Machine-learning estimates for possibly hypothetical materials (not simulated directly)

With ML-DFT (r2SCAN), we obtain for ZrNbIn (P4/nmm, No. 129) a bulk modulus of 112 GPa.
Calculations on a neutral C vacancy in ZrTi2C3 (P-3m1) (C-rich) with ML-DFT (r2SCAN) yield a formation energy of 0.54 eV.
Calculations on Mn in dilute solid solution in Hf (P6_3/mmc, No. 194) with ML-DFT (r2SCAN) yield a heat of solution from its element of 0.42 eV.
With ML-DFT (r2SCAN), we obtain for a W5Si3/Si(001) Schottky contact an interface energy of 1.54 J/m².
Calculations on Si0.8125Ge0.1875/Si0.3125Ge0.6875 on Si0.21875Ge0.78125(110) with ML-HSE06+SOC (remark: this method failed a lab check) yield an electron barrier from the first layer into the second of 0.32 eV.
With ML-r2SCAN+rVV10, we obtain for amorphous Hf91Nb9 oxide (remark: a learned potential made the glass) a Young's modulus of 146 GPa.
Calculations on the PbClF(001) (P4/nmm)/SnO2(100) (P4_2/mnm) heterojunction with ML-r2SCAN+rVV10 with HSE06 band edges yield a valence offset (film less substrate) of 0.87 eV.
Calculations on an Y5Sn3/O-terminated diamond(110) Schottky contact with ML-r2SCAN with HSE06 band edges (remark: this method failed a lab check) yield an electron barrier of 3.47 eV.
With ML-r2SCAN+rVV10, we obtain for FeCo(110) (Pm-3m) grown on C(100) (Fd-3m) (remark: this method failed a lab check) a work of separation of 4.66 J/m².
With ML-DFT (r2SCAN), we obtain for glassy Ni65Co21Si14 (remark: a learned potential made the glass) a formation energy of -0.09 eV/atom.
Calculations on ZrI3BrO12 (I4/mmm, No. 139) with ML-r2SCAN+U yield a hole mass of 4.5 m_e.
Calculations on Ca(111) on B-ended TaB2(0001) (aluminium diboride structure) with ML-r2SCAN+rVV10 (remark: this method failed a lab check) yield a work of separation of 3.14 J/m².
Calculations on an YIr/ZnSe(001) Schottky contact with ML-r2SCAN with HSE06 band edges (remark: this method failed a lab check) yield an electron barrier of 0.60 eV.
Calculations on Sm2Zr2O7 (Pnnm) with an ML model of an optimally tuned hybrid (remark: 4f levels left out) yield a predicted band gap of 5.88 eV.
With ML-DFT (r2SCAN), we obtain for La2MgRh3Sb4 (P-4m2, No. 115) a plasma frequency of 3.58 eV.
With ML-hybrid DFT (HSE06), we obtain for 61Al2O3·39La2O3 glass (remark: a learned potential made the glass) a predicted gap with tail states of 5.20 eV.
With ML-r2SCAN+rVV10 with HSE06 band edges, we obtain for Fm-3m TaN(100) on C2/c CaGa4O7(100) (remark: this method failed a lab check) an electron barrier of 0.63 eV.
Calculations on C22H32CaN12O10 (P-1, No. 2) with ML-hybrid DFT (HSE06) yield a predicted band gap of 4.41 eV.
With ML-DFT (r2SCAN), we obtain for the (11-21) surface plane of Y2O2S (P6_3/mmc, No. 194) a surface energy of 1.16 J/m².
Calculations on OsSb (P2_13, No. 198) with ML-DFT (r2SCAN) yield an electronic permittivity by r2SCAN of 21.5.
Calculations on an AlxGa1−xAs (x = 0.625)/AlAs1−xSbx (x = 0.375) heterostructure grown on InP(110) with ML-HSE06+SOC (remark: this method failed a lab check) yield an electron barrier from the first layer into the second of 0.21 eV.
With ML-hybrid DFT (HSE06), we obtain for Ge7Si20As30Se43 glass (remark: a learned potential made the glass) a predicted gap without tail states of 2.22 eV.
With ML-DFT (r2SCAN), we obtain for Si5IrTi6 (Cmmm, No. 65) a shear modulus of 86 GPa.
With ML-r2SCAN+rVV10, we obtain for the VS2/ML MoSi2N4 junction a unrelaxed work of separation of 0.32 J/m².